K4CdO3 (P-6m2)
functional: ML-GW (G₀W₀@HSE06)
predicted band-gap energy: 3.7 eV